Ba4Ca3Sc2 (space group C2/m) by ML-r2SCAN meta-GGA -> smallest intraband plasma frequency 0.99 eV
PdS (space group P42/m), N on S's site by ML-HSE06 hybrid DFT (remark: further charges may be stable) -> transition level ε(1−/0) measured down from the CBM 0.20 eV
monoclinic BaZnSn2S6 (space group C2/c, no. 15) by ML-r²SCAN+rVV10 -> hydrostatic pressure coefficient of the energy gap -6 meV/GPa
monoclinic Y6TePt2Se3 (space group C2/m, no. 12) by ML-r²SCAN+rVV10 -> interband ε2 at 2 eV 4.52